Crystal & Symmetry & System & Theory & Remark & Result \\
\hline
Zn2ZrO4 & P4322 & zinc antisite on the zirconium site (Zn(Zr)) & an ML model of the study of a defect (r2SCAN, against HSE06's band edges) & further charges may be stable & energy of formation of the defect with the Fermi energy at the gap centre, in the growth limit that favours it 1.15 eV \\
orthorhombic L-cysteine (C3H7NO2S) & - & sulfur vacancy defect (Vac(S)), in the growth that favours it most & ML-r2SCAN with HSE06 band edges & further charges may be stable & defect formation enthalpy with the Fermi energy at midgap 1.02 eV \\
AgHgGaTe3 & R32 & Ag vacancy & an ML model of the study of a defect (r2SCAN+rVV10, against HSE06's band edges) & further charges may be stable & energy of formation of the defect with the Fermi energy at the gap centre, in the growth limit that favours it 0.11 eV \\
Ag2HgSiTe2Se2 & C2 & interstitial H & an ML model of the study of a defect (r2SCAN+rVV10, against HSE06's band edges) & further charges may be stable & energy of formation of the defect with the Fermi energy at the gap centre, in the growth limit that favours it 1.26 eV \\
PdP2 & C2/c & nitrogen-for-phosphorus substitution (N(P)), in the growth that favours it most & ML-r2SCAN with HSE06 band edges & further charges may be stable & defect formation enthalpy with the Fermi energy at midgap 2.18 eV \\
HfS2 & P63/mmc & fluorine-for-sulfur substitution (F(S)), in the growth that favours it most & ML-r2SCAN+rVV10 with HSE06 band edges & further charges may be stable & defect formation enthalpy with the Fermi energy at midgap 0.27 eV \\
MgCuP & Pnma & Co on Mg's site, in the growth that favours it most & ML-r2SCAN with HSE06 band edges & further charges may be stable & defect formation enthalpy with the Fermi energy at midgap 1.47 eV \\
MgGa2SiN4 & I-42m & hydrogen at an interstitial site (H(i)), in the growth that favours it most & ML-r2SCAN with HSE06 band edges & further charges may be stable & defect formation enthalpy with the Fermi energy at midgap 1.61 eV \\